Estimates, from a fitted model

Columns: ML-estimated formation energy [eV/atom]; ML-estimated Debye temperature Θ_D [K]; ML-estimated shear modulus [GPa]
Ho₂Sb₃O₄F₇: -2.94, 270, 26.2
caesium tantalate: -2.87, 260, 40.2
BiO₀.₂Te₀.₈I: -0.39, 120, 11.0
AlSb3As4: -0.12, 240, 25.7
AgNaTe: -0.60, 170, 12.9
phosphorus pentachloride: -0.75, 160, 4.45
Ge2SiSe4: -0.37, 190, 13.3
CdRb₂I₄: -1.32, 99, 4.80